Ag2MnSiTeSe3 [Cm]; ML-r2SCAN+rVV10 shifted to the HSE06 gap; real part of the complex refractive index at 589 nm: 3.0
Mg2GeMo10P2 [C2]; ML-r²SCAN; imaginary part of the interband dielectric function at 5 eV: 12